Surrogate-model predictions

formula, space group, case, functional, result
ferroelectric orthorhombic hafnium dioxide, -, Sr_Hf-Mn_Hf, estimated hybrid DFT (HSE06), binding energy (positive if they attract) (Mn_Hf(-1) + Sr_Hf(-2) → Mn_Hf–Sr_Hf(-3)) 0.01 eV
zincblende zinc(II) selenide, "F-43m, no. 216", Be_i-Si_Zn, ML-estimated hybrid DFT (HSE06), binding energy (positive if they attract) (Si_Zn(0) + Be_i(+1) → Si_Zn–Be_i(+1)) 1.07 eV
alpha-quartz silicon dioxide, "P3221, no. 154", S_O-F_O, estimated hybrid DFT (HSE06), binding energy (positive if they attract) (F_O(+1) + S_O(0) → F_O–S_O(+1)) 0.59 eV
B3 aluminium arsenide, -, Cr_i-Be_i, ML-estimated hybrid DFT (HSE06), binding energy (positive if they attract) (Fermi level at mid-gap) 0.44 eV
wurtzite gallium(III) nitride, "P63mc, no. 186", Re_Ga-Ca_Ga, ML-estimated hybrid DFT (HSE06), binding energy (positive if they attract) (Ca_Ga(-1) + Re_Ga(+2) → Ca_Ga–Re_Ga(+1)) 1.17 eV
zincblende gallium(III) phosphide, "F-43m, no. 216", Zn_Ga-Re_Ga, ML-estimated hybrid DFT (HSE06), binding energy (positive if they attract) (Fermi level at the conduction band's bottom) -0.29 eV
diamond-cubic germanium, -, O_i-Ga_Ge, ML-estimated hybrid DFT (HSE06), binding energy (positive if they attract) (Fermi level at mid-gap) 0.12 eV
zincblende SiGe, -, "Br_Si-Bi_Si, atomically ordered alloy", estimated hybrid DFT (HSE06), binding energy (positive if they attract) (between neutral defects) 0.66 eV
monoclinic hafnium zirconate (HfZrO4), "Pc, no. 7", "W_Zr-C_O, atomically ordered alloy", ML-hybrid DFT (HSE06), binding energy (positive if they attract) (C_O(-2) + W_Zr(+2) → C_O–W_Zr(0)) 2.99 eV
cubic indium(III) phosphide, "F-43m, no. 216", Li_In-B_In, ML-predicted hybrid DFT (HSE06), binding energy (positive if they attract) (between neutral defects) 0.23 eV
bixbyite indium sesquioxide, "Ia-3, no. 206", Re_In-As_O, ML-hybrid DFT (HSE06), binding energy (positive if they attract) (As_O(+1) + Re_In(+2) → As_O–Re_In(+3)) 1.74 eV
bixbyite yttrium(III) oxide, -, Fe_i-Fe_Y, ML-hybrid DFT (HSE06), binding energy (positive if they attract) (between neutral defects) 1.85 eV